Q: What does ML-r2SCAN+rVV10 give for S37H28O4 [I-4]?
A: The mean electron mass is 5.0 electron masses.

Task: estimate the ML-r2SCAN result for LaPO4 [P6_422].
Answer: mean electron mass 5.5 electron masses

Q: What does ML-r2SCAN+rVV10 give for Cd14SnSe16 [Pma2]?
A: The mean electron mass is 0.118 electron masses.

Q: What does ML-r2SCAN give for KPrCdZnS4 [P3m1]?
A: The mean electron mass is 0.43 electron masses.

Q: What does ML-r2SCAN give for TiMnRhSi [F-43m]?
A: The mean electron mass is 0.91 electron masses.

Q: What does ML-r2SCAN+rVV10 give for K4Ce3PuS8 [P2_1/m]?
A: The mean electron mass is 20.6 electron masses.

Task: estimate the ML-r2SCAN+rVV10 result for KNH2SO3 [Pbcm].
Answer: mean electron mass 0.54 electron masses

Task: estimate the ML-r2SCAN result for Ag8SnSe6 [Pmn2_1].
Answer: mean electron mass 0.122 electron masses

Q: What does ML-r2SCAN+rVV10 give for BaAg2SiTeSe3 [Cm]?
A: The mean electron mass is 0.239 electron masses.

Task: estimate the ML-r2SCAN result for AgTiO(AsO4) [Pna2_1].
Answer: mean electron mass 4.2 electron masses

Task: estimate the ML-r2SCAN+rVV10 result for Rb6Zn15Cd5As4O33 [R-3c].
Answer: mean electron mass 0.34 electron masses

Task: estimate the ML-r2SCAN+rVV10 result for Ba2Np3Se8 [C2/m].
Answer: mean electron mass 8.8 electron masses

Q: What does ML-r2SCAN+rVV10 give for NaSi2Te8PH2Se2 [P-1]?
A: The mean electron mass is 0.61 electron masses.

Q: What does ML-r2SCAN+rVV10 give for KLiScBr5 [R3m]?
A: The mean electron mass is 4.4 electron masses.

Q: What does ML-r2SCAN give for Cs4PaTaF14 [P3m1]?
A: The mean electron mass is 48 electron masses.

Q: What does ML-r2SCAN+rVV10 give for SbPSe3 [Pnma]?
A: The mean electron mass is 0.268 electron masses.